Machine-learning estimates, not calculations

| Compound | Method | Remark | Work of separation [J/m²] |
|---|---|---|---|
| P63/mmc AuSn(0001) on Fd-3m HfW2(100) | ML-estimated r²SCAN+rVV10 | - | 3.96 |
| tetragonal NbPd₃(112) on top of orthorhombic LaGaO₃(110) | ML-estimated r²SCAN+rVV10 | this method failed a lab check: work of separation | 2.02 |
| orthorhombic Na₂PtO₂(001) on top of orthorhombic LaAsTe(001) | ML-estimated r²SCAN+rVV10 | - | 0.54 |
| C2/m TiO(20-1) on P4/nmm TaMoN(001) | ML-estimated r²SCAN+rVV10 | - | 1.64 |
| monoclinic Ni₃Sn₄(001) on top of hexagonal WSe₂(0001) | ML-estimated r²SCAN+rVV10 | this method failed a lab check: work of separation | 0.59 |
| tetragonal Nb₅Se₄(110) on top of tetragonal Ca₂ZnN₂(001) | ML-estimated r²SCAN+rVV10 | this method failed a lab check: work of separation | 1.21 |
| hexagonal MoS₂(0001) on top of tetragonal La₂Pd₂O₅(110) | ML-estimated r²SCAN+rVV10 | - | 0.64 |
| P63/mmc Ru2B3(10-10) on Im-3m Na(100) | ML-estimated r²SCAN+rVV10 | - | 1.62 |
| tetragonal Nb₄O₅(100) on top of tetragonal CuAlSe₂(110) | ML-estimated r²SCAN+rVV10 | this method failed a lab check: work of separation | 1.83 |
| cubic LaTe(100) on top of rutile IrO₂(110) | ML-estimated r²SCAN+rVV10 | - | 3.66 |
| fcc Ag(111) on top of orthorhombic Ca₃AsN(110) | ML-estimated r²SCAN+rVV10 | this method failed a lab check: work of separation | 0.98 |
| Fd-3m MgCu2(100) on Fm-3m LiI(100) | ML-estimated r²SCAN+rVV10 | this method failed a lab check: work of separation | 0.5 |
| rhombohedral SnSb₂Te₄(0001) on top of trigonal Sm₂O₂S(011̄1) | ML-estimated r²SCAN+rVV10 | - | 0.28 |
| cubic LaNi₂(110) on top of fcc Ag(100) | ML-estimated r²SCAN+rVV10 | - | 2.25 |
| C2/c Cu6Sn5(001) on I4/mmm ZrH2(101) | ML-estimated r²SCAN+rVV10 | - | 1.83 |
| hexagonal C(0001) on top of rhombohedral NaNO₃(0001) | ML-estimated r²SCAN+rVV10 | this method failed a lab check: work of separation | 0.22 |
| fcc Ni(100) on top of cubic HfRu(111) | ML-estimated r²SCAN+rVV10 | - | 4.18 |
| fcc Pd(100) on top of cubic FeS₂(100) | ML-estimated r²SCAN+rVV10 | this method failed a lab check: work of separation | 2.55 |
| P-6m2 TaN(10-11) on P63/mmc PtSb(10-10) | ML-estimated r²SCAN+rVV10 | - | 2.67 |
| Imm2 Cu2SnTe3(121) on Cmc21 Zn2PN3(100) | ML-estimated r²SCAN+rVV10 | this method failed a lab check: work of separation | 0.69 |
| cubic NiAl(110) on top of cubic InP(110) | ML-estimated r²SCAN+rVV10 | this method failed a lab check: work of separation | 1.67 |
| fcc Pb(111) on top of 1T-PdTe₂(0001) | ML-estimated r²SCAN+rVV10 | - | 0.9 |
| B2 HoRh(110) on top of monoclinic Sb₂AsS₂(201̄) | ML-estimated r²SCAN+rVV10 | this method failed a lab check: work of separation | 1.95 |
| cubic RuAl(110) on top of cubic FeRh(100) | ML-estimated r²SCAN+rVV10 | - | 4.11 |
| hexagonal MoTe₂(0001) on top of rhombohedral KPrS₂(101̄4) | ML-estimated r²SCAN+rVV10 | - | 0.32 |
| P63/mmc Ti2GaN(0001) on Pnma ZrPtGe(001) | ML-estimated r²SCAN+rVV10 | - | 4.65 |
| rhombohedral LaCuO₃(011̄2) on top of hexagonal Be(0001) | ML-estimated r²SCAN+rVV10 | - | 6.82 |
| LaAlO₃(101̄0) with a Cu₃Au(111) overlayer | ML-estimated r²SCAN+rVV10 | this method failed a lab check: a work of adhesion's change between two substrates | 0.88 |
| La(111) on MgO(110) (rock salt structure) | ML-estimated r²SCAN+rVV10 | this method failed a lab check: a work of adhesion's change between two substrates | 1.96 |
| Fd-3m CoCr2O4(100) on I-42d CuInSe2(110) | ML-estimated r²SCAN+rVV10 | - | 1.48 |
| Cmcm ScGe(001) on Pmmn Cu3Ge(100) | ML-estimated r²SCAN+rVV10 | - | 1.97 |
| P4/mmm Ba2Nb5O9(001) on I4/m Nb4N5(100) | ML-estimated r²SCAN+rVV10 | - | 1.77 |